KNbO3/BiAl0.75Sc0.25O3, coherently strained to (001)-oriented LaScO3 by an ML model of a dielectric-dependent hybrid + spin-orbit coupling (remark: this method failed a lab check) -> electron barrier from the first layer into the second 0.53 eV
AgTaO3/BiGaO3, coherently strained to (001)-oriented BaSnO3 by an ML model of a dielectric-dependent hybrid + spin-orbit coupling (remark: this method failed a lab check) -> electron barrier from the first layer into the second -0.10 eV
PbZr0.25Ti0.75O3/BaTiO3 on KTa0.75Nb0.25O3(001) by an ML model of a dielectric-dependent hybrid + spin-orbit coupling (remark: this method failed a lab check) -> electron barrier from the first layer into the second 0.01 eV
KNbO3/PbTiO3, coherently strained to (001)-oriented Ba0.5Pb0.5Sn0.5Ti0.5O3 by an ML model of a dielectric-dependent hybrid + spin-orbit coupling (remark: this method failed a lab check) -> electron barrier from the first layer into the second 0.40 eV